Approximate values from a learned model (not simulated directly)

Within ML-r2SCAN+rVV10, Cccm SrGa2Te4(110) on Pnma NiSi(111) (remark: this method failed a lab check) is found to have a work of separation W_sep of 1.32 J m-2.